{"compound": "Ac₃Mn₈Hg₄RhO₂₄", "space_group": "P1", "system": "at 300 kelvin", "method": "ML-r2SCAN+U", "lattice thermal conductivity κ_pure of isotopically pure material [W m-1 K-1]": 2.88}
{"compound": "magnesium indium sulfide Mg₃In₂S₆", "space_group": "P2₁/c", "system": "at 300 kelvin", "method": "ML-r2SCAN+rVV10", "lattice thermal conductivity κ_pure of isotopically pure material [W m-1 K-1]": 1.92}
{"compound": "Ca₂SeBr₂", "space_group": "P3̄m1", "method": "ML-r2SCAN+rVV10", "r2SCAN-BTE orientationally averaged lattice thermal conductivity at room temperature in the isotopically pure limit [W m-1 K-1]": 3.7}
{"compound": "NaLaP₄O₁₂", "space_group": "C2/c", "system": "at 300 kelvin", "method": "ML-r2SCAN", "lattice thermal conductivity κ_pure of isotopically pure material [W m-1 K-1]": 1.71}
{"compound": "Hf₄MnPtS₂O₉", "space_group": "R3", "method": "ML-r2SCAN", "r2SCAN-BTE orientationally averaged lattice thermal conductivity at room temperature in the isotopically pure limit [W m-1 K-1]": 4.6}
{"compound": "Ag₂Zn(CO₃)₂", "space_group": "C2/m", "method": "ML-r2SCAN", "r2SCAN-BTE orientationally averaged lattice thermal conductivity at room temperature in the isotopically pure limit [W m-1 K-1]": 1.58}
{"compound": "tungsten sulfide W₂S₅", "space_group": "P3", "system": "at 300 kelvin", "method": "ML-r2SCAN+rVV10", "lattice thermal conductivity κ_pure of isotopically pure material [W m-1 K-1]": 33}
{"compound": "Be2ZnAs2", "space_group": "P3m1", "system": "at 300 K", "method": "ML-r2SCAN", "lattice thermal conductivity κ_pure of isotopically pure material [W m-1 K-1]": 5.5}